Surrogate-model predictions for materials that may not exist.

- trigonal Ca$_{2}$Zn$_{6}$Al (P-3m1): ML-r2SCAN predicted band-gap energy 0.0 eV